Estimates from a network trained on simulations (not calculations).

[ML-r2SCAN+D3] melt-quenched amorphous Ga14Ge38Sb6Te42 (at.%) (remark: a learned potential made the glass): energy of formation per atom = -0.03 eV atom⁻¹
[ML-DFT-r2SCAN] melt-quenched amorphous Si0.78Sc0.22O1.19N0.46 (remark: a learned potential made the glass): energy of formation per atom = -2.47 eV atom⁻¹
[ML-r2SCAN+D3] amorphous S22Sb7Se71 (remark: a learned potential made the glass): energy of formation per atom = 0.06 eV atom⁻¹
[ML-r2SCAN+D3] melt-quenched amorphous Si18As18Sb33Se31 (at.%) (remark: a learned potential made the glass): energy of formation per atom = -0.07 eV atom⁻¹
[ML-r2SCAN+D3] amorphous Ge17S76Te7 (remark: a learned potential made the glass): energy of formation per atom = -0.09 eV atom⁻¹
[ML-DFT-r2SCAN] amorphous AlSiYOx (Al:Si:Y = 40:40:20) (remark: a learned potential made the glass): energy of formation per atom = -3.18 eV atom⁻¹
[ML-DFT-r2SCAN] melt-quenched amorphous (SiO2)0.561(Al2O3)0.245(Sc2O3)0.194 (remark: a learned potential made the glass): energy of formation per atom = -3.18 eV atom⁻¹
[ML-DFT-r2SCAN] melt-quenched amorphous Si0.56Al0.39Sc0.05O1.62N0.1 (remark: a learned potential made the glass): energy of formation per atom = -2.88 eV atom⁻¹
[ML-r2SCAN+D3] amorphous Ge27Si16Sb11Te34S12 (remark: a learned potential made the glass): energy of formation per atom = 0.00 eV atom⁻¹
[ML-DFT-r2SCAN] amorphous Si82La15Y3 oxide (remark: a learned potential made the glass): energy of formation per atom = -3.06 eV atom⁻¹
[ML-r2SCAN+D3] amorphous As26Ge17Ga11S37Te9 (remark: a learned potential made the glass): energy of formation per atom = -0.20 eV atom⁻¹
[ML-DFT-r2SCAN] amorphous Sb90Al10 oxide (remark: a learned potential made the glass): energy of formation per atom = -1.88 eV atom⁻¹
[ML-r2SCAN+D3] melt-quenched amorphous Ge25Sb4S71 (at.%) (remark: a learned potential made the glass): energy of formation per atom = -0.21 eV atom⁻¹
[ML-DFT-r2SCAN] amorphous Te oxynitride with 24% N (remark: a learned potential made the glass): energy of formation per atom = -1.17 eV atom⁻¹
[ML-r2SCAN+D3] melt-quenched amorphous Ga8Si20Te49S23 (at.%) (remark: a learned potential made the glass): energy of formation per atom = -0.23 eV atom⁻¹
[ML-DFT-r2SCAN] melt-quenched amorphous Mg0.51Si0.44Ti0.05O1.3N0.13 (remark: a learned potential made the glass): energy of formation per atom = -2.76 eV atom⁻¹
[ML-r2SCAN+D3] amorphous Si26As14Se60 (remark: a learned potential made the glass): energy of formation per atom = -0.29 eV atom⁻¹
[ML-r2SCAN+D3] melt-quenched amorphous Ge32Si15As27Te26 (at.%) (remark: a learned potential made the glass): energy of formation per atom = 0.07 eV atom⁻¹
[ML-DFT-r2SCAN] melt-quenched amorphous (Al2O3)0.562(SiO2)0.281(TiO2)0.156 (remark: a learned potential made the glass): energy of formation per atom = -3.09 eV atom⁻¹
[ML-r2SCAN+D3] melt-quenched amorphous Sb20Te36Se42S2 (at.%) (remark: a learned potential made the glass): energy of formation per atom = -0.02 eV atom⁻¹
[ML-DFT-r2SCAN] melt-quenched amorphous Si0.58Al0.32Y0.1O1.28N0.34 (remark: a learned potential made the glass): energy of formation per atom = -2.61 eV atom⁻¹
[ML-r2SCAN+D3] melt-quenched amorphous As12Sb88 (at.%) (remark: a learned potential made the glass): energy of formation per atom = -0.02 eV atom⁻¹
[ML-r2SCAN+D3] melt-quenched amorphous Ga14As45Se41 (at.%) (remark: a learned potential made the glass): energy of formation per atom = -0.15 eV atom⁻¹
[ML-DFT-r2SCAN] melt-quenched amorphous Ti0.49Si0.34La0.17O1.37N0.36 (remark: a learned potential made the glass): energy of formation per atom = -2.69 eV atom⁻¹
[ML-DFT-r2SCAN] melt-quenched amorphous Si0.51Al0.42Sr0.07O1.57N0.1 (remark: a learned potential made the glass): energy of formation per atom = -2.90 eV atom⁻¹
[ML-DFT-r2SCAN] melt-quenched amorphous (SiO2)0.511(La2O3)0.136(SrO)0.216(TiO2)0.136 (remark: a learned potential made the glass): energy of formation per atom = -3.27 eV atom⁻¹
[ML-DFT-r2SCAN] amorphous Si86Al14 oxynitride with 29% N (remark: a learned potential made the glass): energy of formation per atom = -2.30 eV atom⁻¹
[ML-DFT-r2SCAN] amorphous Si91Mg9 oxynitride with 9% N (remark: a learned potential made the glass): energy of formation per atom = -2.71 eV atom⁻¹
[ML-DFT-r2SCAN] amorphous Sb89Mg11 oxynitride with 37% N (remark: a learned potential made the glass): energy of formation per atom = -1.18 eV atom⁻¹
[ML-r2SCAN+D3] melt-quenched amorphous Ge20Te49S31 (at.%) (remark: a learned potential made the glass): energy of formation per atom = -0.05 eV atom⁻¹
[ML-DFT-r2SCAN] amorphous Zr44As31La25 oxide (remark: a learned potential made the glass): energy of formation per atom = -3.03 eV atom⁻¹
[ML-DFT-r2SCAN] melt-quenched amorphous Ta0.57Si0.36Y0.07O1.12N0.75 (remark: a learned potential made the glass): energy of formation per atom = -2.14 eV atom⁻¹